Machine-learning estimates for known or invented materials (not calculations)

In0.5625Ga0.4375As0.8125Sb0.1875/indium arsenide, (001) orientation, at the in-plane lattice constant of GaSb by ML-HSE06+SOC (remark: this method failed a lab check) => band offset CBM(InAs) − CBM(In0.5625Ga0.4375As0.8125Sb0.1875) -0.1 eV
Li5Ca3Ho5Hg2W5N20 (C2/m) by ML-r2SCAN => r2SCAN high-frequency relative permittivity 5.9